crystal & space group & case & functional & remark & result \\
\hline
La$_5$Zn$_2$O$_{12}$ & C2 & - & ML-r²SCAN+U & without LO-TO splitting & highest zone-center phonon frequency 720 cm-1 \\
glassy Al$_{0.53}$Hf$_{0.33}$Ta$_{0.14}$O$_{1.805}$ & - & - & ML-r²SCAN & a learned potential made the glass & static dielectric constant 13.5 \\
a-HfO$_2$ covered by V$_3$Bi, with 2 interfacial O atoms per nm² & - & - & ML-r²SCAN & a learned potential made the glass & unrelaxed work of separation 1.77 J/m² \\
hexagonal Mg(0001) grown on tetragonal KInTe$_2$(100) & - & - & ML-r²SCAN+rVV10 & this method failed a lab check & work of separation 0.42 J/m² \\
interface of In$_{0.0625}$Al$_{0.4375}$Ga$_{0.5}$N with Al$_x$Ga$_{1-x}$N (x = 0.1875) on a (0001) In$_{0.1875}$Ga$_{0.8125}$N substrate & - & - & ML-HSE06 with spin–orbit coupling & this method failed a lab check & hole barrier from the first layer into the second -0.12 eV \\
Cs$_4$AgNp$_3$O$_{12}$ & Im$\bar{3}$m & - & ML-r²SCAN & - & estimated band gap 0.76 eV \\
Zn2SnSiAs4 & I-4 & Er on Sn's site & ML-HSE06 & further charges may be stable; 4f levels left out & transition level above valence band (+1/0) 0.01 eV \\
YBi2ScO6 & R3 & (01-12) surface & ML-r²SCAN & - & ionization energy 5.04 eV \\
GaN(0001)/ZrCr$_2$ interface & - & - & ML-r²SCAN with HSE06 band edges & this method failed a lab check & electron barrier 0.57 eV \\
Ti$_4$Mn$_2$Sn$_2$P$_2$O$_{17}$ & P$\bar{1}$ & - & ML-r²SCAN+U+rVV10 & - & formation energy -2.67 eV/atom \\
Y2Cu3As4 & I4/mmm & - & ML-r²SCAN+rVV10 & - & bulk modulus 100 GPa \\
tetragonal InGaP$_2$(112) [zincblende (110)]/orthorhombic RuSb$_2$(110) heterointerface, lattice match 2 & - & - & ML-r²SCAN+rVV10 with HSE06 band edges & - & valence offset (film less substrate) -0.13 eV \\
bilayer VSe2Cl2 & - & - & ML-r²SCAN+rVV10 & this method failed a lab check & work of separation 0.232 J/m² \\
Zn$_{11}$BeSi$_{12}$SbAs$_{23}$ & P1 & - & ML-r²SCANh & - & estimated band gap 1.84 eV \\
Pd3Pt3Au2 & C2/m & - & ML-r²SCAN & - & formation energy -0.02 eV/atom \\
Ge$_2$Si & P$\bar{3}$m1 & - & ML-HSE06 & - & electronic permittivity 13.4 \\
glassy Ge$_{0.26}$Te$_{0.37}$Se$_{0.37}$ & - & - & ML-r²SCAN with HSE06's shift & a learned potential made the glass; this method failed a lab check & estimated Tauc gap 0.94 eV \\
K$_3$CoO(SiO$_3$)$_2$ & P$\bar{1}$ & - & ML-HSE06 & - & estimated band gap 3.38 eV \\
Ga$_4$SiC$_4$ & P6$_3$mc & gallium vacancy hopping, ion charge: 3, path: the easiest & ML-r²SCAN on a learned potential's paths & - & migration barrier 1.32 eV \\
GdV4S2O4 & Pm & - & ML-r²SCAN, quasi-harmonic to first order & - & mean linear thermal expansion at 300 K by r2SCAN 8.2 10⁻⁶/K \\
Ag2Au5Zn5 & C2/m & - & ML-r²SCAN & - & plasma frequency 7.42 eV \\
YNiSi2 & P63/mmc & - & ML-r²SCAN & - & shear modulus 76 GPa \\
BaSrInNbS$_6$ & F$\bar{4}$3m & - & ML-PBE0 & - & electronic permittivity 8.3 \\
KCu$_2$O$_2$ & Pbcm & (120) surface plane & ML-r²SCAN & - & ionization energy 3.51 eV \\